Crystal; Symmetry; Case; Functional; Remark; Result
RhIn2; No. 139; (001) facet; ML-BEEF-vdW, on RPBE's structures; -; adsorption energy of H by BEEF-vdW 0.03 eV
amorphous C58H42 at 2.340 g/cm³; -; -; ML-r²SCAN+rVV10; a learned potential made the glass; Young's modulus 323 GPa